Predictions of a model fitted to DFT for known or invented materials

We ran ML-r²SCAN+rVV10 and r²SCAN on matlockite-type lead bromide fluoride and found that its strongest infrared line's intensity is 499 km/mol.
We ran ML-r²SCAN+U and HSE06 on MgMoGe₂O₆ (#15) and found that its strongest infrared line's intensity is 1140 km/mol.
We ran ML-r²SCAN and HSE06 on SrYbC₄N₇ (#186) and found that its strongest infrared line's intensity is 9595 km/mol.
We ran ML-r²SCAN+rVV10 and r²SCAN on BeZnSn₂As₄ (#121) and found that its strongest infrared line's intensity is 535 km/mol.
We ran ML-r²SCAN and HSE06 on Ca₆Cu₃Sn₃MoW₂O₁₈ (#2) and found that its strongest infrared line's intensity is 3038 km/mol.
When Sm₂MgPtO₆ (#14) is calculated with ML-r²SCAN, the strongest infrared line's intensity is 880 km/mol.
When Ca26Cd12Sb12Te19S (P4/nmm) is calculated with ML-r²SCAN+rVV10 and r²SCAN, the strongest infrared line's intensity is 1233 km/mol.
We ran ML-r²SCAN and HSE06 on CuZn2O3 (C2/m) and found that its strongest infrared line's intensity is 862 km/mol.